Machine-learning estimates, not calculations

Pm-3n V3Si(110) on R-3 Y6WO12(01-12) / estimated r2SCAN+rVV10 (remark: this method failed a lab check: work of separation) / work of separation: 2.65 J m-2
I4/mmm OsAl2(110) on Cmmm CdUO4(010) / estimated r2SCAN+rVV10 / work of separation: 1.43 J m-2
P4/mmm NbRu(111) on P4/mmm SrNb4O6(001) / estimated r2SCAN+rVV10 / work of separation: 2.55 J m-2
Pnnm Pd2B(101)/I41/amd YSi2(101) / estimated r2SCAN+rVV10 / work of separation: 2.72 J m-2
I4/mmm Mn2Au(001)/F-43m ZnTe(100) / estimated r2SCAN+rVV10 (remark: this method failed a lab check: work of separation) / work of separation: 1.41 J m-2
I-4 Zr3Te(101)/P63/mmc Hf(0001) / estimated r2SCAN+rVV10 / work of separation: 3.07 J m-2
Pnma Cs2S(001) on Fm-3m KCl(100) / estimated r2SCAN+rVV10 / work of separation: 0.25 J m-2
Pm-3m ScPd3(100) on Fm-3m YSe(100) / estimated r2SCAN+rVV10 / work of separation: 2.53 J m-2
P63mc Ru7B3(0001) on Fm-3m Rb2SnCl6(111) / estimated r2SCAN+rVV10 (remark: this method failed a lab check: work of separation) / work of separation: 1.32 J m-2
Pnma SrH2(100)/R-3m RbLaO2(10-14) / estimated r2SCAN+rVV10 / work of separation: 0.67 J m-2
Pm-3n Nb3Au(111)/P42/nmc HfO2(101) / estimated r2SCAN+rVV10 (remark: this method failed a lab check: work of separation) / work of separation: 2.2 J m-2
Fm-3m SrS(100)/Fm-3m AgBr(100) / estimated r2SCAN+rVV10 / work of separation: 0.97 J m-2
P63/mcm Nb5N6(10-10)/Fm-3m Ag(100) / estimated r2SCAN+rVV10 / work of separation: 2.24 J m-2
R-3m B13C2(0001)/P63/mmc Nb2AlC(0001) / estimated r2SCAN+rVV10 / work of separation: 5.6 J m-2
Mo(110) on TiO2(001) (brookite structure) / estimated r2SCAN+rVV10 (remark: this method failed a lab check: a work of adhesion's change between two substrates) / work of separation: 2.27 J m-2
Cmcm Pd3Te2(110)/R-3m B6As(01-12) / estimated r2SCAN+rVV10 (remark: this method failed a lab check: work of separation) / work of separation: 2.14 J m-2